## RbSrBrCl₂ [#127]
ML-r2SCAN+rVV10 results
remark: without LO-TO splitting
highest zone-center phonon frequency: 233 cm⁻¹

## AuPb₃ contact to InGaAs₂ (001)
ML-r²SCAN results
interface energy: 0.54 J/m²

## WSiS₈ [#1]
ML-r2SCAN+D4 results
bulk modulus: 16.9 GPa

## glassy Se₇₉S₁₅Sn₆
ML-r2SCAN with HSE06's shift results
remark: a learned potential made the glass; this method failed a lab check
predicted Tauc gap: 1.45 eV

## P₃H₁₂CN₁₀Cl [#4]
ML-r2SCAN+rVV10 results
mean electron effective mass: 1.61 electron masses

## FrCsPtSb₂ (francium cesium platinum antimonide) [#63]
ML-r2SCAN+rVV10 results
shear modulus: 8.3 GPa

## Co₃IrSi₄ (cobalt iridium silicide) [#166]
ML-r²SCAN results
predicted band gap: 0.00 eV

## CaAuAs [P63/mmc], (10-11) surface
ML-r²SCAN results
surface energy: 0.74 J/m²

## Ba₃V₂Sn₂O₁₁ (barium vanadium tin oxide) [#60]
ML-r2SCAN+U results
bulk modulus: 123 GPa

## glassy Sb₅₇As₂₈Se₁₅
ML-r2SCAN+rVV10 results
remark: a learned potential made the glass
formation energy: 0.06 eV/atom

## ScGa₃ contact to GaSb (110)
ML-r²SCAN results
interface energy: 0.64 J/m²

## R-3m CuInO₂ (11-20)/Fmmm Cs₂P₃ (111) heterointerface
ML-r2SCAN+rVV10 with HSE06 band edges results
valence offset (film less substrate): -0.89 eV

## Ca2Pt2Ag [Immm], (011) surface
ML-r²SCAN results
work function: 3.38 eV

## Ho₂Li₂C₃ (holmium lithium carbide) [#12], (20-1)-oriented surface
ML-r²SCAN results
work function: 2.69 eV

## amorphous As95Sc5 oxynitride with 22% N
ML-r²SCAN results
remark: a learned potential made the glass
predicted gap with tail states: 2.56 eV

## Fd-3m Mg₂GeO₄ (110)/Fm-3m Ar (111) heterointerface
ML-r2SCAN+rVV10 with HSE06 band edges results
valence offset (film less substrate): 2.77 eV

## Tl₁₈SnGe₆O₂₃ [#12]
ML-r²SCAN results
shear modulus: 11.5 GPa

## CsSc₄SnO₂Te₂(01-11) [#164]
ML-r²SCAN results
work function: 2.98 eV

## P2₁/c MoO₂ (10-1)/P6₃/mmc LiO (10-10) stack
ML-r2SCAN+rVV10 results
remark: this method failed a lab check
work of separation: 0.63 J/m²

## Pm-3m TiIr₃ (110) contact to F-43m GaN (110)
ML-r2SCAN+rVV10 with HSE06 band edges results
remark: this method failed a lab check
electron barrier: 1.10 eV

## Bi₅CuSe₈ (bismuth copper selenide) [#5]
ML-r2SCAN+rVV10 results
shear modulus: 17.4 GPa

## Fe₃NiSi₄ (iron nickel silicide) [#146], (21-31)-oriented surface
ML-r²SCAN results
surface energy: 2.13 J/m²

## P21/m HfTe3(001) on Pnma Na2S5(011), fit 3
ML-r2SCAN+rVV10 with HSE06 band edges results
remark: this method failed a lab check
electron barrier: 2.21 eV

## amorphous Sn58Hf36Ir6 oxide
ML-r²SCAN results
remark: a learned potential made the glass
static dielectric constant: 16.1

## glassy SiO₂-Al₂O₃-Ta₂O₅ (molar ratio 75.8:19.9:4.3)
ML-HSE results
remark: a learned potential made the glass
predicted gap with tail states: 5.43 eV

## amorphous As72Ta28 oxide
ML-r²SCAN results
remark: a learned potential made the glass
static dielectric constant: 12.4

## RaMn₂Sb₂ (radium manganese antimonide) [#139]
ML-r2SCAN+rVV10 results
shear modulus: 24.5 GPa

## BeCdSi₂P₄ [#82], substitutional Li impurity at the Cd site
ML-r2SCAN with HSE06 band edges results
remark: further charges may be stable
transition level above valence band (0/-1): 0.07 eV

## Cs₂SrTi₂O₆ (cesium strontium titanium oxide) [#139]
ML-r²SCAN results
shear modulus: 31.6 GPa

## Ca4As3P2 [Fmm2]
ML-r²SCAN results
resistivity at 300 K: 76 μΩ cm

## glassy SiO₂-La₂O₃-MgO (molar ratio 74.7:14.9:10.3)
an ML model of a learned potential results
density: 3.48 g/cm³

## U₂CrS₆ (uranium chromium sulfide) [#12]
ML-HSE results
predicted band gap: 0.37 eV